Approximate values: calculated results with some random noise added.

The value we adopt for the approximate DFT (r2SCAN) migration barrier in all three dimensions of diffusion of interstitial manganese in cubic yttrium sesquioxide (No. 206, bixbyite, triply positive, unpaired electrons: 4) (remark: r2SCAN's barrier changed by -0.33 eV from the smaller supercell to the larger, so it may not be converged in the cell's size) is 1.1 eV.
Density functional theory with approximate DFT (r2SCAN) puts the migration barrier within the (0 0 1) plane for gallium-vacancy-assisted migration of gallium-site lanthanum in hexagonal gallium mononitride (No. 186, wurtzite, triply negative) at 2.30 eV.
Approximate r²SCAN+rVV10 with HSE06 band edges barrier height for holes going from HfNCl to Mo0.75W0.25Se2 for Mo0.75W0.25Se2 on HfNCl (remark: this method failed a lab check: barrier for holes): -2.05 eV.
Entry for Sc migration by the vacancy mechanism in Ga2O3 (C2/m, β-phase, on Ga's site, paired with a vacancy of Ga, charge -3) (remark: r2SCAN's barrier changed by -0.47 eV from the smaller supercell to the larger, so it may not be converged in the cell's size): approximate DFT (r2SCAN) (0 0 1) in-plane migration barrier (upper bound) = about 2.65 eV.
